Neural-network predictions for known or invented materials (not simulated directly)

When monoclinic C₁₇H₁₀BrNO₄ in P2₁, #4 is calculated with ML-r2SCAN+rVV10, the enthalpy of formation is -0.13 eV per atom. We ran ML-r²SCAN on trigonal HfPd₃Ga₂ in P3̄m1, #164 and found that its enthalpy of formation is -0.69 eV per atom.